1. monoclinic AgZn2In2 (space group C2/c, No. 15): ML-DFT (r2SCAN) predicted band gap 0.0 eV
2. Pd(111) on top of TeO2(101) (paratellurite structure): ML-r2SCAN+rVV10 with HSE06 band edges electron barrier 1.9 eV
3. cubic Cu3N (space group Pm-3m, No. 221), vacancy-mediated Cu self-diffusion, ion charge: 1, path: the easiest: ML-HSE06 on a learned potential's paths migration barrier 0.7 eV
4. (211)-oriented cubic SiAs4Se8 surface (space group F-43m, No. 216), from the bulk band edges: ML-r2SCAN+rVV10 ionization energy 5.3 eV
5. monoclinic V2BrClF4 (space group P21/m, No. 11): ML-r2SCAN+U mean electron mass 16 m_e
6. La2Zn4PtRh (space group P42/m): ML-DFT (r2SCAN) mean linear thermal expansion at 300 K 13 ppm/K
7. (010)-oriented monoclinic CuTa2O6 surface (space group P21/c, No. 14), from the bulk band edges: ML-DFT (r2SCAN) ionization energy 7.0 eV
8. amorphous Mg78Ga22 oxide: ML-r2SCAN+rVV10 (remark: a learned potential made the glass) density 3.6 g/cm³